Estimates from a network trained on simulations for materials that may not exist (not calculations):

The (110) surface of TlCaF3 in Pm-3m was studied in ML-r²SCAN+rVV10, where its valence band maximum below the vacuum level equals 6.80 eV.
Within ML-r²SCAN, the (010) surface of AgFeMo2O8 in P2/c is found to have a valence band maximum below the vacuum level of 6.46 eV.
Within ML-r²SCAN, Ra$_{3}$ZrTi$_{2}$Si$_{3}$O$_{15}$ (1 0 0) in C2/c, No. 15 is found to have a valence band maximum below the vacuum level of 5.39 eV.
Within ML-r²SCAN+rVV10, the (2-1-13) surface of ZnIn2TiO6 in R3 is found to have a valence band maximum below the vacuum level of 6.67 eV.
Within ML-r²SCAN, PdPo$_{7}$O$_{16}$ (0 1 1) in P1, No. 1 is found to have a valence band maximum below the vacuum level of 5.76 eV.
MgAl$_{2}$GeO$_{6}$ (10-10) in P-3m1, No. 164 was studied in ML-r²SCAN+U, where its valence band maximum below the vacuum level equals 6.79 eV.
Within ML-r²SCAN, SmIrNb$_{2}$O$_{8}$ (1 1 0) in P-42$_{1}$m, No. 113 (remark: 4f levels left out) is found to have a valence band maximum below the vacuum level of 5.25 eV.
Ca$_{2}$Si$_{3}$O$_{8}$ (10-14) in R-3m, No. 166 was studied in ML-r²SCAN, where its valence band maximum below the vacuum level equals 6.21 eV.
Within ML-r²SCAN, the (100) surface of MgCdHf2O6 in Pmc21 is found to have a valence band maximum below the vacuum level of 6.21 eV.
LiIn$_{2}$AsTe$_{2}$ (0 0 1) in I-4m2, No. 119 was studied in ML-r²SCAN+rVV10, where its valence band maximum below the vacuum level equals 4.38 eV.
Within ML-GGA-PBEsol, MgH$_{2}$F$_{6}$ (1 1 1) in C2/c, No. 15 is found to have a valence band maximum below the vacuum level of 9.54 eV.
Within ML-r²SCAN, Ga$_{3}$ZrO$_{6}$ (1 0 -2) in P2$_{1}$/c, No. 14 is found to have a valence band maximum below the vacuum level of 6.34 eV.
Within ML-r²SCAN+rVV10, Mg$_{2}$Al$_{3}$Ga$_{3}$Ni$_{4}$O$_{15}$ (0 1 0) in Ima2, No. 46 is found to have a valence band maximum below the vacuum level of 5.62 eV.
Within ML-r²SCAN, the (10-10) surface of Be2Cd4Te3S3 in P312 is found to have a valence band maximum below the vacuum level of 5.64 eV.
Within ML-r²SCAN, the (001) surface of RaAu2S2 in I41/amd is found to have a valence band maximum below the vacuum level of 4.63 eV.
KCaReTe$_{3}$O$_{14}$ (1 0 1) in Pm, No. 6 was studied in ML-r²SCAN, where its valence band maximum below the vacuum level equals 6.58 eV.